These calculated values have been blurred a little, so none is exact.

The approximate HSE06 + spin-orbit coupling data give the conduction-band offset (In0.6875Ga0.3125As0.3125P0.6875 minus InAs0.375P0.625) for InAs0.375P0.625/In0.6875Ga0.3125As0.3125P0.6875 on InP(001) as about 0.27 eV.
Here the conduction-band offset (Ba0.5Pb0.5TiO3 minus KNbO3) for the KNbO3–Pb0.5Ba0.5TiO3 heterointerface on Ba0.5Pb0.5TiO3(001) (remark: this method failed a lab check: barrier for electrons) is given by approximate dielectric-dependent hybrid + spin-orbit coupling as about 0.28 eV.
In this work, the conduction-band offset (In0.125Al0.875As0.4375P0.5625 minus GaAs) for GaAs/In0.125Al0.875As0.4375P0.5625 on GaAs(001) at the approximate HSE06 + spin-orbit coupling level is -0.10 eV.
We consider the Ge0.03125Si0.96875–Ge0.34375Si0.65625 heterointerface on Si(001), for which the approximate HSE06 + spin-orbit coupling conduction-band offset (Si0.65625Ge0.34375 minus Si0.96875Ge0.03125) is 0.06 eV.
Applied to ZnS0.4375Te0.5625/Hg0.6875Mg0.3125S0.9375Se0.0625 on InP(110), approximate HSE06 + spin-orbit coupling gives the conduction-band offset (Hg0.6875Mg0.3125S0.9375Se0.0625 minus ZnS0.4375Te0.5625) as about -1.49 eV.
Property: conduction-band offset (GaSb minus In0.625Al0.375As0.5625Sb0.4375); system: the In0.625Al0.375As0.5625Sb0.4375–GaSb heterointerface on GaSb(001); approximate HSE06 + spin-orbit coupling value: 0.30 eV.
The approximate dielectric-dependent hybrid + spin-orbit coupling data give the conduction-band offset (β-Al0.75Ga1.25O3 minus β-Al0.5In0.5GaO3) for β-Al0.5In0.5GaO3/β-Al0.75Ga1.25O3 on β-Ga2O3(010) as 1.0 eV.
In this work, the conduction-band offset (Zn0.125Cd0.875Se0.25Te0.75 minus MgTe) for the MgTe–Zn0.125Cd0.875Se0.25Te0.75 heterointerface on CdTe(110) at the approximate HSE06 + spin-orbit coupling level is about -1.28 eV.
Based on approximate HSE06 + spin-orbit coupling, the conduction-band offset (CdTe minus Hg0.6875Cd0.3125Se0.1875Te0.8125) for Hg0.6875Cd0.3125Se0.1875Te0.8125/CdTe on CdS0.0625Te0.9375(110) (remark: a layer has next to no gap) is estimated at 0.9 eV.
In the approximate HSE06 + spin-orbit coupling description of In0.4375Al0.5625P/In0.125Al0.875P on GaAs(001), the conduction-band offset (In0.125Al0.875P minus In0.4375Al0.5625P) is -0.36 eV.
Method: approximate dielectric-dependent hybrid + spin-orbit coupling; property: conduction-band offset (PbSnO3 minus Ba0.5Sr0.5HfO3); structure: the Sr0.5Ba0.5HfO3–PbSnO3 heterointerface on PrScO3(001) (remark: this method failed a lab check: barrier for electrons); value: -1.95 eV.
What does approximate HSE06 + spin-orbit coupling give for the conduction-band offset (Al0.875Ga0.125P0.875Sb0.125 minus GaAs) of the GaAs–Al0.875Ga0.125P0.875Sb0.125 heterointerface on GaAs(001)? about -0.2 eV.
This section concerns the In0.375Al0.375Ga0.25As–GaSb0.4375As0.5625 heterointerface on InP(001), whose conduction-band offset (GaAs0.5625Sb0.4375 minus In0.375Al0.375Ga0.25As) in approximate HSE06 + spin-orbit coupling is about 0.05 eV.
With approximate HSE06 + spin-orbit coupling, the conduction-band offset (Hg0.5Zn0.5Se minus AlAs0.4375Sb0.5625) for the AlSb0.5625As0.4375–Zn0.5Hg0.5Se heterointerface on InP0.9375Sb0.0625(110) (remark: this method failed a lab check: barrier for electrons) is -1.3 eV.
